Neural-network predictions for materials that may not exist (not first-principles results):

In4Ga8O15(AsO4)2 in P321 by ML-r2SCAN+rVV10 -> hole mass 9.6 m_e
Mg3In13 in Pm-3m, neutral In vacancy, In-rich by ML-r2SCAN -> formation energy 0.04 eV
Zn$_{5}$Rh$_{10}$Si$_{16}$ in I4/mmm, no. 139 by ML-r2SCAN -> plasma frequency 2.89 eV
BaZr(IO$_{3}$)$_{6}$ in P-1, no. 2 by ML-r2SCAN -> bulk modulus 31.6 GPa
largely disordered SrTa in contact with Al$_{2}$O$_{3}$, with 4.5 O/nm² at the interface by ML-r2SCAN (remark: a learned potential made the glass; this method failed a lab check) -> effective work function 3.02 eV
Ca$_{7}$Al$_{3}$(110) in Pbca, no. 61 by ML-r2SCAN -> surface energy 0.68 J/m²
C$_{20}$H$_{28}$CuAg$_{2}$O$_{26}$ in C2/m, no. 12 by ML-HSE06 -> estimated band gap 3.03 eV
YAu$_{3}$O$_{3}$ in P2$_{1}$/m, no. 11 by ML-r2SCAN -> estimated band gap 0.00 eV
R-3m RbTbS2(10-14) on Pm-3m SrTiO3(100) by ML-r2SCAN+rVV10 (remark: this method failed a lab check) -> work of separation 1.24 J/m²
TiZnAg4PtS7 in P-1, (100) surface by ML-r2SCAN+rVV10 -> ionization energy 5.67 eV
silicon nitride (Si$_{3}$N$_{4}$) in Pna2$_{1}$, no. 33 by ML-r2SCAN -> static dielectric constant 7.8
TiZn$_{3}$/Si (110) stack, with Sb segregated at the interface by ML-r2SCAN -> interface energy 0.69 J/m²
Y$_{2}$SiS(10-14) in R-3m, no. 166 by an ML model of the study of adsorption in HSE06 (starting from r2SCAN's structures) -> adsorption energy of CO by HSE06 -1.00 eV
HfZrO4 in Cmmm by ML-r2SCAN -> static dielectric constant 31.8
cubic LiBr (100)/rhombohedral Ba$_{3}$W$_{2}$O$_{9}$ (11-23) interface, lattice match 2 by ML-r2SCAN+rVV10 with HSE06 band edges -> valence offset (film less substrate) 0.83 eV
AgMgPO4 in Pnma, (101) surface by an ML model of the study of adsorption in HSE06+D4 (starting from r2SCAN's structures) -> adsorption energy of CO by HSE06+D4 -0.78 eV